Surrogate-model predictions

## α-quartz SiO2 [P3221], Fe on Si's site next to interstitial Li
ML-predicted HSE06 results
binding energy (positive if they attract) (between neutral defects): 6.53 eV

## gallium(III) nitride (GaN), Ga vacancy complexed with a Ta-on-Ga substitution
ML-predicted HSE06 results
binding energy (positive if they attract) (Ta_Ga(+2) + v_Ga(-3) → Ta_Ga–v_Ga(-1)): 3.41 eV

## 4H-carborundum, Ti-on-Si substitution complexed with a Te-on-Si substitution
ML-estimated HSE06 results
binding energy (positive if they attract) (Fermi level at the valence band's top): 0.11 eV

## ferroelectric orthorhombic hafnium dioxide, N in an interstitial position complexed with a Si-on-Hf substitution
estimated HSE06 results
binding energy (positive if they attract) (Si_Hf(0) + N_i(+2) → Si_Hf–N_i(+2)): 1.8 eV

## diamond cubic Si [Fd-3m], interstitial Li next to interstitial Ni
ML-HSE06 results
binding energy (positive if they attract) (Li_i(+1) + Ni_i(0) → Li_i–Ni_i(+1)): 0.08 eV

## 2H-MoS2 [P63/mmc], Sc on Mo's site next to Zn on Mo's site
estimated HSE06 results
binding energy (positive if they attract) (Sc_Mo(-1) + Zn_Mo(-2) → Sc_Mo–Zn_Mo(-3)): -0.42 eV

## β-gallia [C2/m], Mo-on-Ga substitution complexed with a Fe-on-Ga substitution
ML-predicted HSE06 results
binding energy (positive if they attract) (Fe_Ga(0) + Mo_Ga(+3) → Fe_Ga–Mo_Ga(+3)): -0.03 eV

## wurtzite AlN [P63mc], K on Al's site next to Sc on Al's site
ML-predicted HSE06 results
binding energy (positive if they attract) (Fermi level at the valence band's top): 0.05 eV

## baddeleyite (zirconium oxide), Cl-on-O substitution complexed with a Be-on-Zr substitution
ML-estimated HSE06 results
binding energy (positive if they attract) (Be_Zr(-2) + Cl_O(+1) → Be_Zr–Cl_O(-1)): 2.25 eV

## alpha-Al2O3 [R-3c], B on Al's site next to Ge on Al's site
ML-predicted HSE06 results
binding energy (positive if they attract) (B_Al(+1) + Ge_Al(+1) → B_Al–Ge_Al(+2)): -0.05 eV

## diamond-cubic Ge [Fd-3m], Sn on Ge's site next to interstitial F
ML-HSE06 results
binding energy (positive if they attract) (Sn_Ge(0) + F_i(+1) → Sn_Ge–F_i(+1)): -0.02 eV

## zinc-blende SiGe, Fe in an interstitial position complexed with an As-on-Ge substitution, compositionally ordered alloy
estimated HSE06 results
binding energy (positive if they attract) (between neutral defects): 0.1 eV

## gallium(III) arsenide (GaAs), Mg-on-Ga substitution complexed with a C-on-As substitution
ML-HSE06 results
binding energy (positive if they attract) (Fermi level at the conduction band's bottom): -0.15 eV

## cubic zinc(II) sulfide, Cr in an interstitial position complexed with a P-on-S substitution
surrogate HSE06 results
binding energy (positive if they attract) (Fermi level at the valence band's top): 0.28 eV

## rutile germanium oxide, Ta-on-Ge substitution complexed with a N-on-O substitution
ML-HSE06 results
binding energy (positive if they attract) (N_O(-1) + Ta_Ge(+1) → N_O–Ta_Ge(0)): 0.61 eV

## HfSiO4 [I41/amd], interstitial Cu next to interstitial N
surrogate HSE06 results
binding energy (positive if they attract) (Cu_i(+1) + N_i(-1) → Cu_i–N_i(0)): 1.24 eV

## monoclinic hafnium zirconate (HfZrO₄) [Pc], Mg-on-Zr substitution complexed with a F-on-O substitution, compositionally ordered alloy
ML-predicted HSE06 results
binding energy (positive if they attract) (between neutral defects): 4.75 eV

## C [Fd-3m], Mg on C's site next to interstitial Cu
ML-HSE06 results
binding energy (positive if they attract) (Fermi level at the valence band's top): 1.48 eV

## indium(III) phosphide (InP), Be in an interstitial position complexed with a Si-on-In substitution
ML-estimated HSE06 results
binding energy (positive if they attract) (between neutral defects): 0.48 eV

## Si2N2O [Cmc21], interstitial Fe next to interstitial Na
ML-HSE06 results
binding energy (positive if they attract) (Fe_i(0) + Na_i(+1) → Fe_i–Na_i(+1)): 0.38 eV

## zinc-blende GaP [F-43m], Li on Ga's site next to N on P's site
ML-HSE06 results
binding energy (positive if they attract) (Li_Ga(-2) + N_P(0) → Li_Ga–N_P(-2)): 0.59 eV

## zinc(II) oxide (ZnO), Si-on-Zn substitution complexed with a Cl-on-O substitution
ML-estimated HSE06 results
binding energy (positive if they attract) (Cl_O(+1) + Si_Zn(+2) → Cl_O–Si_Zn(+3)): -1.72 eV

## cadmium(II) telluride (CdTe), Zr-on-Cd substitution complexed with a Re-on-Cd substitution
surrogate HSE06 results
binding energy (positive if they attract) (Re_Cd(0) + Zr_Cd(+2) + e⁻ → Re_Cd–Zr_Cd(+1)): 0.27 eV

## beta-trisilicon tetranitride, Sn-on-Si substitution complexed with a Ge-on-Si substitution
ML-HSE06 results
binding energy (positive if they attract) (Ge_Si(0) + Sn_Si(0) → Ge_Si–Sn_Si(0)): -0.09 eV

## gallium(III) antimonide (GaSb), As-on-Ga substitution complexed with an Al-on-Ga substitution
ML-HSE06 results
binding energy (positive if they attract) (Al_Ga(0) + As_Ga(+1) → Al_Ga–As_Ga(+1)): 0.05 eV

## bixbyite indium sesquioxide [Ia3̄], C in an interstitial position complexed with a Ca-on-In substitution
ML-predicted HSE06 results
binding energy (positive if they attract) (between neutral defects): 2.95 eV

## anatase titania, Be in an interstitial position complexed with a W-on-Ti substitution
ML-predicted HSE06 results
binding energy (positive if they attract) (W_Ti(+2) + Be_i(+2) → W_Ti–Be_i(+4)): -0.31 eV

## cubic calcium difluoride (CaF₂) [Fm3̄m], C in an interstitial position complexed with an Al-on-Ca substitution
surrogate HSE06 results
binding energy (positive if they attract) (Al_Ca(0) + C_i(-1) → Al_Ca–C_i(-1)): 1.73 eV